crystal, symmetry, method, intraband plasma frequency [eV]
Ba2CuPd2, C2/c, ML-r²SCAN, 2.60